Approximate values: calculated results with some random noise added.

Note on interstitial indium (In(i)) diffusion in bixbyite Sc2O3 (Ia-3, cubic, q=+3): migration barrier (in all three dimensions) with approximate r²SCAN is about 1.96 eV.
Density functional theory with approximate r²SCAN puts the migration barrier (in all three dimensions) for the hafnium–vacancy pair moving on the indium sublattice in zinc blende InP (F-43m, cubic, q=-2) at about 1.38 eV.
Approximate r²SCAN predicts the migration barrier (in all three dimensions) for B migration by the interstitial mechanism in Ni (Fm-3m, fcc) to be about 1.60 eV.
The approximate r²SCAN prediction for the migration barrier (in all three dimensions) of interstitial hydrogen (H(i)) diffusion in fluorite-type CoSi2 (Fm-3m, cubic) is about 0.47 eV.
Within approximate r²SCAN, the migration barrier (in all three dimensions) for interstitial boron (B(i)) diffusion in zircon-type ZrSiO4 (I41/amd, tetragonal, q=-1) comes to about 1.37 eV.
Entry for interstitial helium (He(i)) diffusion in diamond-cubic Ge (Fd-3m, cubic, q=0): approximate HSE migration barrier (in all three dimensions) = 0.9 eV.
